{"compound": "scandium titanium beryllium nitride (Sc6Ti15Be12N14)", "space_group": "P-3m1", "method": "ML-DFT (r2SCAN)", "formation energy [eV/atom]": -1.37}
{"compound": "zinc tin sulfide (Zn26SnS27)", "space_group": "F-43m", "method": "ML-DFT (r2SCAN)", "remark": "without LO-TO splitting", "maximum zone-center phonon frequency (no LO-TO splitting) [cm⁻¹]": 334}
{"compound": "Pd2B on 6H-SiC (0001)", "method": "ML-r²SCAN with HSE06 band edges", "remark": "this method failed a lab check", "E_c − E_F at the interface [eV]": 1.32}
{"compound": "Na-Au-Sn compound NaAuSn", "space_group": "Pnma", "method": "an ML model of the bands' velocities (r²SCAN, with PBEsol's spin-orbit correction)", "intraband plasma energy at the r2SCAN level [eV]": 3.87}
{"compound": "GaN–a-Nb0.6Hf0.4O2.3 interface", "method": "ML-r²SCAN with hybrid band edges", "remark": "a learned potential made the glass; this method failed a lab check", "CBO (Nb0.6Hf0.4O2.3 minus GaN) [eV]": 0.98}
{"compound": "InAlSiS4", "space_group": "I222", "system": "silicon antisite on the sulfur site (Si_S), in the growth that favours it most", "method": "ML-r²SCAN+rVV10 with HSE06 band edges", "remark": "further charges may be stable", "formation energy with the Fermi level at midgap [eV]": 2.78}
{"compound": "a-Bi0.41Pb0.35Zr0.24Ox", "method": "ML-r²SCAN with HSE06's shift", "remark": "a learned potential made the glass; this method failed a lab check", "predicted Tauc-plot optical bandgap [eV]": 3.04}
{"compound": "ZnTi8Ba7F48", "space_group": "Fm-3m", "method": "ML-PBE0", "predicted bandgap [eV]": 7.70}
{"compound": "NaLa3Ge5Te6Se4", "space_group": "P2/c", "method": "ML-r²SCAN+rVV10", "K_0 [GPa]": 39.3}
{"compound": "VIn12", "space_group": "Cmcm", "method": "ML-DFT (r2SCAN)", "K_0 [GPa]": 46.8}
{"compound": "GaN–a-Si0.6Er0.4O1.8 interface", "method": "ML-r²SCAN with hybrid band edges", "remark": "a learned potential made the glass; this method failed a lab check; 4f levels left out", "CBO (Si0.6Er0.4O1.8 minus GaN) [eV]": 3.07}
{"compound": "LaxY1−xGaO3 (x = 0.5)/AgNbO3 heterojunction, (001) orientation, at the in-plane lattice constant of SrSnO3", "method": "an ML model of a dielectric-dependent hybrid + SOC", "remark": "this method failed a lab check", "valence band offset E_v(La0.5Y0.5GaO3) − E_v(AgNbO3) [eV]": -0.88}